Estimated by a model fitted to DFT

We ran ML-predicted r2SCAN+rVV10 on I4/mcm CoSn₂(101)/P-3m1 Hf₂N₂S(0001) (remark: this method failed a lab check: work of separation) and found that its work of separation is 0.82 J/m².

When Pm-3m TbHg(110)/Fm-3m LaN(100) is calculated with ML-predicted r2SCAN+rVV10 (remark: this method failed a lab check: work of separation), the work of separation is 1.55 J/m².